ML-PBEsol+U gives Sr12PdSn5O24 (strontium palladium tin oxide) (space group P-1, No. 2) a static ε_r of 18.3. ML-PBEsol+U gives CuCrP2O7 (space group P1) a static ε_r of 9.7. ML-r²SCAN+U and HSE06 gives Ce7Ni2O16 (cerium nickel oxide) (space group Cmmm, No. 65) a static ε_r of 26.3. ML-r²SCAN and r²SCAN+rVV10 gives CsInTe2 (cesium indium telluride) (space group I4/mcm, No. 140) a static ε_r of 9.2.